# Neural-network predictions for real and hypothetical materials (not simulated directly)

When trigonal Ga1 Ir4 Sb1 Zr2 in P-3m1 is calculated with ML-r2SCAN, the bulk resistivity times mean free path along the axis where the product is largest is 21.5 ×10⁻¹⁶ Ω m².